Zn₂SeO [P3m1], Li incorporated on the Zn sublattice (Li_Zn) | ML-HSE06 hybrid DFT (remark: further charges may be stable) | E(0/-1) - E_VBM: 0.1 eV
BaGa(BO₃)F₂ [P6₃/m], Se incorporated on the F sublattice (Se_F) | ML-HSE06 hybrid DFT (remark: further charges may be stable) | E(0/-1) - E_VBM: 3.2 eV
MgV2O6 [Pbcn], Ti on V's site | ML-r2SCAN with HSE06 band edges (remark: further charges may be stable) | E(0/-1) - E_VBM: 1.1 eV
HfTiO4 [P-1], Si on Hf's site | ML-DD-RSH-CAM (remark: further charges may be stable) | E(0/-1) - E_VBM: 5.0 eV
AgGeSbO5 [C2/c], N on Sb's site | ML-DD-RSH-CAM (remark: further charges may be stable) | E(0/-1) - E_VBM: 2.0 eV
AlAs [F-43m], Be on Al's site | ML-r2SCAN with HSE06 band edges (remark: further charges may be stable) | E(0/-1) - E_VBM: 0.1 eV
Sr7GeN6 [Pbcn], Li on Sr's site | ML-HSE06 hybrid DFT (remark: further charges may be stable) | E(0/-1) - E_VBM: 0.5 eV
Cu2Sn2Si3P6 [I-42m], P vacancy | ML-DD-RSH-CAM (remark: further charges may be stable) | E(0/-1) - E_VBM: 0.3 eV
Hf₇ZrO₁₆ [P-1], Al incorporated on the Zr sublattice (Al_Zr) | ML-DD-RSH-CAM (remark: further charges may be stable) | E(0/-1) - E_VBM: 1.9 eV
K2Sr(SO4)2 [R-3m], Pb on S's site | ML-r2SCAN with HSE06 band edges (remark: further charges may be stable) | E(0/-1) - E_VBM: 2.9 eV
HfO₂ [P2₁/c], Br incorporated on the O sublattice (Br_O) | ML-DD-RSH-CAM (remark: further charges may be stable) | E(0/-1) - E_VBM: 6.4 eV
ZnSe [P6₃mc], Cl incorporated on the Se sublattice (Cl_Se) | ML-r2SCAN with HSE06 band edges (remark: further charges may be stable) | E(0/-1) - E_VBM: 2.6 eV
orthorhombic Sr₂ScGaO₅, Li incorporated on the Sr sublattice (Li_Sr) | ML-r2SCAN with HSE06 band edges (remark: further charges may be stable) | E(0/-1) - E_VBM: 0.8 eV
Ga₄SiO₈ [C2/m], Al incorporated on the Si sublattice (Al_Si) | ML-r2SCAN with HSE06 band edges (remark: further charges may be stable) | E(0/-1) - E_VBM: 1.3 eV
PtS₂ [R-3m], O incorporated on the S sublattice (O_S) | ML-DD-RSH-CAM (remark: further charges may be stable) | E(0/-1) - E_VBM: 1.9 eV
CsZnNpS₃ [Cmcm], interstitial Np (Npᵢ) | ML-r2SCAN+rVV10 with HSE06 band edges (remark: further charges may be stable) | E(0/-1) - E_VBM: 1.9 eV
AgScP2Se6 [P-31c], N on Se's site | ML-r2SCAN+rVV10 with HSE06 band edges (remark: further charges may be stable) | E(0/-1) - E_VBM: 0.3 eV
Zn₂Sn₂AsP₃ [C2], Li incorporated on the Zn sublattice (Li_Zn) | ML-HSE06 hybrid DFT (remark: further charges may be stable) | E(0/-1) - E_VBM: 0.0 eV
RbZnP [P6₃/mmc], Rb-on-Zn antisite (Rb_Zn) | ML-HSE06 hybrid DFT (remark: further charges may be stable) | E(0/-1) - E_VBM: 0.5 eV
Sr(N₃)₂ [P2₁/m], Sr vacancy (V_Sr) | ML-r2SCAN with HSE06 band edges (remark: further charges may be stable) | E(0/-1) - E_VBM: 1.2 eV
wakefieldite (YVO₄), Mg incorporated on the Y sublattice (Mg_Y) | ML-r2SCAN with HSE06 band edges (remark: further charges may be stable) | E(0/-1) - E_VBM: 1.0 eV
SiC [R3m], Al incorporated on the Si sublattice (Al_Si) | ML-HSE06 hybrid DFT (remark: further charges may be stable) | E(0/-1) - E_VBM: 0.3 eV
SiBr₃F [Pnma], Si vacancy (V_Si) | ML-HSE06 hybrid DFT (remark: further charges may be stable) | E(0/-1) - E_VBM: 2.7 eV
BiPO4 [P21/c], interstitial P | ML-r2SCAN with HSE06 band edges (remark: further charges may be stable) | E(0/-1) - E_VBM: 3.8 eV